# Output of a DFT surrogate for known or invented materials

Task: estimate the ML-r²SCAN+rVV10 with HSE06 band edges result for ε-Ni3N(0001)/tetragonal Si3Ge(110) [diamond structure (100)] (remark: this method failed a lab check).
Answer: Schottky barrier Φ_n 0.42 eV